Learned estimates of DFT results for real and hypothetical materials (not first-principles results).

At the ML-r²SCAN level, orthorhombic Sc20In2Ga5Bi3O5 (Pma2) shows an average linear thermal expansion coefficient at 300 K of 11 ×10⁻⁶ K⁻¹.
At the ML-r²SCAN level, MgCuSi (C222) shows an average linear thermal expansion coefficient at 300 K of 16 ×10⁻⁶ K⁻¹.
At the ML-r2SCAN+rVV10, quasi-harmonic to first order level, triclinic sodium neodymium lanthanum oxide (Na5Nd3La2O10) (P-1) shows a r²SCAN orientation-averaged coefficient of linear thermal expansion at 300 K of 12 ×10⁻⁶ K⁻¹.
According to ML-r2SCAN, quasi-harmonic to first order, cubic Ta4Rh2Be intermetallic (Fd-3m) has a r²SCAN orientation-averaged coefficient of linear thermal expansion at 300 K of 6 ×10⁻⁶ K⁻¹.
At the ML-r²SCAN level, monoclinic magnesium zinc sulfide (MgZn2S3) (Cc) shows an average linear thermal expansion coefficient at 300 K of 6 ×10⁻⁶ K⁻¹.
At the ML-r2SCAN, quasi-harmonic to first order level, Lu2MnN3 (I4/mmm) shows a r²SCAN orientation-averaged coefficient of linear thermal expansion at 300 K of 9 ×10⁻⁶ K⁻¹.
According to ML-r2SCAN, quasi-harmonic to first order, monoclinic V3Cr2Si50W20 (C2/c) has a r²SCAN orientation-averaged coefficient of linear thermal expansion at 300 K of 7 ×10⁻⁶ K⁻¹.
According to ML-r2SCAN, quasi-harmonic to first order, monoclinic GdTaO4 (gadolinium orthotantalate) (C2/c) has a r²SCAN orientation-averaged coefficient of linear thermal expansion at 300 K of 9 ×10⁻⁶ K⁻¹.
According to ML-r²SCAN, Ti2NbMo (Imm2) has an average linear thermal expansion coefficient at 300 K of 7 ×10⁻⁶ K⁻¹.
At the ML-r2SCAN, quasi-harmonic to first order level, SnGe2Ir3Pt5Rh4 (Pmm2) shows a r²SCAN orientation-averaged coefficient of linear thermal expansion at 300 K of 9 ×10⁻⁶ K⁻¹.
At the ML-r2SCAN, quasi-harmonic to first order level, Ca3La3TeRhN2 (Cm) shows a r²SCAN orientation-averaged coefficient of linear thermal expansion at 300 K of 12 ×10⁻⁶ K⁻¹.
At the ML-r2SCAN, quasi-harmonic to first order level, tetragonal ScNiBN (P4/nmm) shows a r²SCAN orientation-averaged coefficient of linear thermal expansion at 300 K of 8 ×10⁻⁶ K⁻¹.
At the ML-r²SCAN level, SrLu2S4 (Pnma) shows an average linear thermal expansion coefficient at 300 K of 11 ×10⁻⁶ K⁻¹.
According to ML-r2SCAN, quasi-harmonic to first order, tetragonal manganese chromium carbide (MnCrC2) (P4/mmm) has a r²SCAN orientation-averaged coefficient of linear thermal expansion at 300 K of 8 ×10⁻⁶ K⁻¹.
At the ML-r²SCAN level, SrAu3Ga3 (P-43m) shows an average linear thermal expansion coefficient at 300 K of 18 ×10⁻⁶ K⁻¹.
At the ML-r2SCAN, quasi-harmonic to first order level, orthorhombic yttrium bismuth sulfide (Y3Bi2S) (Immm) shows a r²SCAN orientation-averaged coefficient of linear thermal expansion at 300 K of 12 ×10⁻⁶ K⁻¹.
According to ML-r²SCAN, monoclinic yttrium aluminum nitride (YAl7N8) (Cm) has an average linear thermal expansion coefficient at 300 K of 4 ×10⁻⁶ K⁻¹.
At the ML-r²SCAN level, orthorhombic La2ThCu6 intermetallic (Imma) shows an average linear thermal expansion coefficient at 300 K of 14 ×10⁻⁶ K⁻¹.
At the ML-r2SCAN+rVV10, quasi-harmonic to first order level, orthorhombic Y12Er2AlNi7Sn2 (Immm) shows a r²SCAN orientation-averaged coefficient of linear thermal expansion at 300 K of 11 ×10⁻⁶ K⁻¹.
At the ML-r2SCAN, quasi-harmonic to first order level, cubic ordered NiTe0.75Se0.25 (Fm-3m) shows a r²SCAN orientation-averaged coefficient of linear thermal expansion at 300 K of 14 ×10⁻⁶ K⁻¹.
At the ML-r²SCAN level, AlB2 (P6/mmm) shows an average linear thermal expansion coefficient at 300 K of 11 ×10⁻⁶ K⁻¹.
According to ML-r²SCAN, hexagonal Zr2CuZn3 intermetallic (P6_3/mmc) has an average linear thermal expansion coefficient at 300 K of 12 ×10⁻⁶ K⁻¹.
According to ML-r²SCAN, hexagonal SiB2 (P6/mmm) has an average linear thermal expansion coefficient at 300 K of 11 ×10⁻⁶ K⁻¹.
According to ML-r2SCAN, quasi-harmonic to first order, TmNiC2 (P-1) has a r²SCAN orientation-averaged coefficient of linear thermal expansion at 300 K of 8 ×10⁻⁶ K⁻¹.